Machine-learning estimates, not calculations

Q: What does ML-predicted r2SCAN+rVV10 give for Hf3AlN(001) (Cmcm) grown on CaTi2O4(001) (Cmcm)?
A: The work of interfacial separation is 2.41 J/m^2.

Task: estimate the ML-predicted r2SCAN+rVV10 result for TeO2(101) (P4_12_12) grown on YPO4(110) (I4_1/amd).
Answer: work of interfacial separation 0.56 J/m^2